NbAs(101) [I4₁md]/InS(100) [Pnnm], coincidence cell 2 by ML-r²SCAN+rVV10 with HSE06 band edges (remark: this method failed a lab check) => φBn 0.17 eV